These calculated values have been blurred a little, so none is exact.

In approximate r2SCAN with HSE06 band edges, the E$_{F}$ − E$_{v}$ at the interface associated with the PdSb/3C-SiC(001) contact (remark: this method failed its lab check) is about 1.8 eV.
The value we adopt for the approximate HSE06 binding energy of the complex (energy cost of separating the pair) for Fermi level at the host's own trapped hole's level of O-site N paired with a H interstitial ($\mathrm{N_{O}}$–$\mathrm{H_{i}}$) in β-Ga$_{2}$O$_{3}$ (No. 12) (remark: N_O–H_i(+5) may not be converged) is about -1.41 eV.
Approximate HSE06 | N-site O paired with Si-site P (ON–PSi) in beta-Si$_{3}$N$_{4}$ | binding energy of the complex (energy cost of separating the pair) for E$_{F}$ at the VBM | -1.3 eV
In the case of B incorporated on Al or Ga sites at the AlAs/GaAs(001) heterojunction interface (0.78×10¹⁴ atoms/cm²), the energy to transfer the dopant from the GaAs interior to the interface from approximate r²SCAN is -0.02 eV.
For the migration barrier for 3D diffusion for the Re–vacancy pair moving on the Ti sublattice in C54 TiSi$_{2}$ (remark: In r2SCAN the search met a form with two or more host atoms on other elements' sites, 1.6 eV under the path's top), the approximate r²SCAN value is about 5.1 eV.
For reference, the approximate HSE06 energy to transfer the dopant from the InP interior to the interface for O incorporated on As or P sites at the In$_{0.5}$Al$_{0.5}$As/InP(001) heterojunction interface (1.43×10¹⁴ atoms/cm²) is -0.3 eV.
The value we adopt for the approximate r²SCAN migration barrier along [1 $\bar{1}$ 0] of the Co–vacancy pair moving on the Ti sublattice in C54 TiSi$_{2}$ (remark: The search reached its limit of time before it had tried every likely hop, so a lower path is likelier than usual) is about 4.41 eV.
